{"formula": "MnBO4", "sg": "I41/amd", "xc": "ML-r²SCAN", "shear modulus μ [GPa]": 125}
{"formula": "RhPd2Ag2YCa5", "sg": "P4/nmm", "xc": "ML-r²SCAN", "plasma frequency ω_p [eV]": 3.83}
{"formula": "TaCo2Cu", "sg": "P4/mmm", "case": "(101) surface", "xc": "ML-r²SCAN", "E_vac − E_F [eV]": 4.54}
{"formula": "Rh4Ni6Zn15Sr5", "sg": "R-3m", "xc": "ML-r²SCAN+rVV10", "estimated E_gap [eV]": 0.00}